At the ML-r2SCAN+rVV10 shifted to the HSE06 gap level, TlSrVS₄ [P2₁/m, #11] shows an onset of direct absorption at 10 per μm of 2.82 eV.
At the ML-r2SCAN+rVV10 shifted to the HSE06 gap level, C₁₄H₁₀N₂VO₄S₄ [P1̄, #2] shows an onset of direct absorption at 10 per μm of 3.00 eV.
According to ML-r2SCAN shifted to the HSE06 gap, Y2Bi4O9 [P-3c1] has an onset of direct absorption at 10 per μm of 3.95 eV.
According to ML-r2SCAN+rVV10 shifted to the HSE06 gap, Mg3SnP2Se2 [Cm] has an onset of direct absorption at 10 per μm of 3.15 eV.
According to ML-r2SCAN shifted to the HSE06 gap, GdCrOSe₂ [C2/m, #12] has an onset of direct absorption at 10 per μm of 1.93 eV.
According to ML-r2SCAN+rVV10 shifted to the HSE06 gap, C₇H₁₅ClP₂O [P2₁, #4] has an onset of direct absorption at 10 per μm of 5.93 eV.
According to ML-r2SCAN+rVV10 shifted to the HSE06 gap, Rb₆HgS₄ [P6₃mc, #186] has an onset of direct absorption at 10 per μm of 3.38 eV.
According to ML-r2SCAN shifted to the HSE06 gap, AgPuF₆ [Fm3̄m, #225] has an onset of direct absorption at 10 per μm of 2.21 eV.
At the ML-r2SCAN shifted to the HSE06 gap level, KAc(SO4)2 [P-1] shows an onset of direct absorption at 10 per μm of 8.86 eV.
According to ML-r2SCAN+rVV10 shifted to the HSE06 gap, C₂H₆Mn₂S [P1̄, #2] has an onset of direct absorption at 10 per μm of 3.64 eV.
According to ML-r2SCAN+U shifted to the HSE06 gap, LaFe(AsO₄)₂ [C2/m, #12] has an onset of direct absorption at 10 per μm of 4.53 eV.
According to ML-r2SCAN+rVV10 shifted to the HSE06 gap, Ga₂Se₂S [C2/m, #12] has an onset of direct absorption at 10 per μm of 3.44 eV.
At the ML-r2SCAN+rVV10 shifted to the HSE06 gap level, C₁₁H₁₀ClAgN₃O₂ [P1̄, #2] shows an onset of direct absorption at 10 per μm of 3.96 eV.
At the ML-r2SCAN shifted to the HSE06 gap level, HNiPaS₃ [Cmcm, #63] shows an onset of direct absorption at 10 per μm of 2.21 eV.
According to ML-r2SCAN+U shifted to the HSE06 gap, TlMn(SeO3)2 [P-1] has an onset of direct absorption at 10 per μm of 3.81 eV.
At the ML-r2SCAN+rVV10 shifted to the HSE06 gap level, CaYAgSe₃ [P2₁/m, #11] shows an onset of direct absorption at 10 per μm of 3.26 eV.